Calculated results with some random noise added

## 4H-CSi (P6$_{3}$mc), sulfur-magnesium pair (SC–MgSi)
approximate HSE06 results
transition level above valence band (+1/0): 0.55 eV

## m-HfO$_{2}$, scandium-barium pair (ScHf–BaHf)
approximate HSE06 results
remark: the host may rearrange around Ba_Hf–Sc_Hf(-1)
transition level above valence band (-1/-3): 1.86 eV

## θ-Al2O3 (C2/m), Ga on Al's site next to N on O's site
approximate HSE06 results
transition level above valence band (+3/+1): 0.13 eV